Output of a DFT surrogate.

Within ML-RPBE, the (10-1) surface of Ba4NbAl4Cu3Ir in P1 is found to have a nitrogen adsorption energy calculated with the RPBE functional of -1.09 eV.
Within ML-RPBE, the (10-14) surface of ScZrAsP in R3m is found to have an energy of adsorption of CO (GGA-RPBE) of -0.55 eV.